Surrogate-model predictions

With ML-predicted r2SCAN+rVV10, we obtain for the V (100)/SiO2 (100) [P41212] interface (remark: this method failed a lab check: work of separation) an interface separation energy of 2.74 J/m^2.

Calculations on the NdGa2 (10-12)/MgAg (110) interface with ML-predicted r2SCAN+rVV10 yield an interface separation energy of 1.73 J/m^2.

Calculations on Ba (110) on a CaWO4 (112) substrate with ML-predicted r2SCAN+rVV10 (remark: this method failed a lab check: a work of adhesion's change between two substrates) yield a work of interfacial separation per unit area of 0.91 J/m^2.

Calculations on the MoSi2 (001)/TiSi (001) interface with ML-predicted r2SCAN+rVV10 yield an interface separation energy of 2.94 J/m^2.

Calculations on the ZnSe (110)/RuGe (110) interface with ML-predicted r2SCAN+rVV10 yield an interface separation energy of 0.93 J/m^2.

With ML-predicted r2SCAN+rVV10, we obtain for the HfMo2 (110)/ScB12 (100) interface an interface separation energy of 5.36 J/m^2.

With ML-predicted r2SCAN+rVV10, we obtain for Sc(0001) on NiGe(111) (MnP structure) (remark: this method has passed no lab check, and failed one on pairs that react) a work of interfacial separation per unit area of 3.48 J/m^2.

With ML-predicted r2SCAN+rVV10, we obtain for the LaNi2 (111)/Fe3C (010) interface an interface separation energy of 2.9 J/m^2.

Calculations on the V2C (010)/Ag (100) interface with ML-predicted r2SCAN+rVV10 yield an interface separation energy of 2.4 J/m^2.

With ML-predicted r2SCAN+rVV10, we obtain for V(110) on Ru-ended RuSi(111) (caesium chloride structure) (remark: this method has passed no lab check, and failed one on pairs that react) a work of interfacial separation per unit area of 4.88 J/m^2.

Calculations on the Mg (0001)/TlBiTe2 (0001) interface with ML-predicted r2SCAN+rVV10 (remark: this method failed a lab check: work of separation) yield an interface separation energy of 0.4 J/m^2.

Calculations on Fm-3m YH2(111) on Pbam Ca2SnO4(010) with ML-predicted r2SCAN+rVV10 (remark: this method failed a lab check: work of separation) yield an interface separation energy of 2.33 J/m^2.

Calculations on Pm-3m ZrRu(100) on R-3m CuGaO2(01-12) with ML-predicted r2SCAN+rVV10 (remark: this method failed a lab check: work of separation) yield an interface separation energy of 2.77 J/m^2.

With ML-predicted r2SCAN+rVV10, we obtain for the RhTe (10-10)/AlAs (110) interface (remark: this method failed a lab check: work of separation) an interface separation energy of 1.06 J/m^2.

Calculations on the MgBr2 (0001)/RbHoSe2 (10-14) interface with ML-predicted r2SCAN+rVV10 yield an interface separation energy of 0.19 J/m^2.

Calculations on Pm-3m Sr3SnO(100) on P42/mmc PtS(101) with ML-predicted r2SCAN+rVV10 (remark: this method failed a lab check: work of separation) yield an interface separation energy of 2.18 J/m^2.

With ML-predicted r2SCAN+rVV10, we obtain for R-3m YOF(0001) on P63mc BeO(11-20) an interface separation energy of 0.91 J/m^2.

Calculations on the AgLaOS (102)/ZnAl2Te4 (100) interface with ML-predicted r2SCAN+rVV10 yield an interface separation energy of 0.36 J/m^2.

Calculations on P4/mmm BaNb4O6(001) on Fm-3m Al(100) with ML-predicted r2SCAN+rVV10 yield an interface separation energy of 1.26 J/m^2.

Calculations on the FeAl3Si2 (001)/Pd (100) interface with ML-predicted r2SCAN+rVV10 yield an interface separation energy of 4.9 J/m^2.

Calculations on the Cu (100)/YIr2 (111) interface with ML-predicted r2SCAN+rVV10 yield an interface separation energy of 3.08 J/m^2.

With ML-predicted r2SCAN+rVV10, we obtain for the TiC (100)/CaTi2O4 (021) interface an interface separation energy of 2.9 J/m^2.

With ML-predicted r2SCAN+rVV10, we obtain for Fm-3m Th(111) on Fm-3m PbS(100) (remark: this method failed a lab check: work of separation) an interface separation energy of 2.05 J/m^2.

Calculations on the AlInAs2 (001) [zincblende (100)]/InAs (110) interface with ML-predicted r2SCAN+rVV10 yield an interface separation energy of 0.65 J/m^2.